In place of calculations or measurements, all entries below give a machine-learned model's estimate of what the named method would yield. Some random noise has been added.

For Bi on a host lattice site immediately neighbouring a single Ni atom replacing Si in Si, the complex binding energy (sum of the two neutral formation energies minus that of the neutral pair) expected from surrogate HSE06 is 1.6 eV.
For a pair of adjacent defects in germanium comprising Fe on a host lattice site and substitutional Cr, the defect-pair binding energy (all species neutral, positive for attraction) at the surrogate HSE06 level of theory is 1.6 eV.
Density functional theory with surrogate HSE06 puts the total association energy (energy released when the vacancy and all dopants come together, all species neutral) for a monovacancy with one Zn and one As substituted in its first shell in Si (Fd-3m) at about 3.6 eV.
In the surrogate HSE06 description of vanadium on the Si sublattice directly beside F occupying one Si site in silicon, the pair binding strength (energy by which the neutral pair lies below its separate neutral constituents) is 2.66 eV.
For a system consisting of the nearest-neighbour pair of the Ni_Ge substitutional defect and Se substituting for Si in SiGe (F-43m), the surrogate HSE06 association energy (energy released on pairing, with all species neutral) is 2.40 eV.
Turning to the nearest-neighbour pair of the Sb_Si substitutional defect and one Au atom in place of a host Ge atom in SiGe (F-43m), the surrogate HSE06 neutral-pair binding energy amounts to 1.2 eV.
